Neural-network predictions for materials that may not exist (not first-principles results).

crystal & symmetry & system & theory & remark & result \\
\hline
amorphous Si11Ga6Te59Se24 & - & - & ML-r²SCAN+D3 & a learned potential made the glass & formation energy per atom (ΔE$_f$) -0.09 eV per atom \\
Cr$_2$Zn$_3$O$_9$ & P2$_1$/m, monoclinic & Cr on the Zn site & ML-HSE06 hybrid DFT & further charges may be stable & (1+/0) charge transition level above the VBM 2.83 eV \\